Task: estimate the ML-r2SCAN meta-GGA result for CuMg₄Zn in I422, No. 97.
Answer: rigidity modulus 21.0 GPa